About these data: all values are estimated by a machine-learned model of the named method and are neither calculated nor measured. Some random noise has been added.

This section concerns the Er3Si5/Ge(110) interface with a substitutional Te atom (remark: an idealized interface), whose best-site segregation energy (interface minus semiconductor interior) in ML-predicted r2SCAN is -3.5 eV.
The entry for an interstitial Ag atom at an interface site in the ScPt3/Si(111) stack (remark: an idealized interface) records the ML-predicted r2SCAN segregation energy (minimum dopant energy over interface sites minus its energy within the semiconductor) as about -2.0 eV.
For one N atom in an interstitial position in the interfacial region of amorphous B0.9Hf0.1O1.55/Si(001) (remark: an idealized interface; a learned potential made the glass), ML-predicted r2SCAN gives the dopant segregation energy (best interface site relative to the semiconductor interior, negative if the interface is preferred) as -1.5 eV.
ML-predicted r2SCAN predicts the dopant segregation energy (positive if the dopant prefers the semiconductor interior to every interface site) for the H interstitial placed at the Au (fcc)-on-Ge(110) interface (remark: an idealized interface) to be -0.7 eV.
In this work, the solute segregation energy (energy with the dopant at its preferred interface site less that with it in the semiconductor) for a substitutional S atom at the buried interface of Zr2Cu-covered Si(111) (remark: an idealized interface) at the ML-predicted r2SCAN level is -3.03 eV.
For the interface segregation energy (referenced to the dopant inside the semiconductor, negative if the best interface site attracts it) of Te substituting for Si at an interface site in the Sr/Si(111) stack (remark: an idealized interface), ML-predicted r2SCAN yields about -1.92 eV.
Note on substitutional Te at the interface of Si(001) with an overlayer of PdGa5 (remark: an idealized interface): best-site segregation energy with ML-predicted r2SCAN is -2.4 eV.
The ML-predicted r2SCAN segregation energy (best interface site versus semiconductor bulk, negative values favour pile-up) for Mg on a host lattice site located at the Si(110)/Sc3In boundary (remark: an idealized interface) is -2.37 eV.
[ML-predicted r2SCAN] The best-site segregation energy for the W_i defect at the interface between Mo3Ge and SiGe(110) (remark: an idealized interface) is -3.1 eV.
For reference, the ML-predicted r2SCAN segregation energy (energy change on moving the dopant from inside the semiconductor to its most stable interface site) for amorphous B0.9Hf0.1O1.55 on Si(001) with a single Sn atom replacing Si at the interface (remark: an idealized interface; a learned potential made the glass) is -0.3 eV.
Q: What is the ML-predicted r2SCAN segregation energy (best interface site versus semiconductor bulk, negative values favour pile-up) for the Ta interstitial at the interface of CoSi (FeSi type) on Ge(111) (remark: an idealized interface)? A: -3.21 eV.
Modelling Sb substituting for Si at an interface site in the ZrB12/Si(110) stack (remark: an idealized interface) with ML-predicted r2SCAN, one finds that the segregation energy (negative when the best interface site is more stable than a site inside the semiconductor) is -0.2 eV.
For a single C interstitial at the interface between YGa6 and SiGe(001) (remark: an idealized interface), we find the ML-predicted r2SCAN interface segregation energy (referenced to the dopant inside the semiconductor, negative if the best interface site attracts it) to be about -2.33 eV.
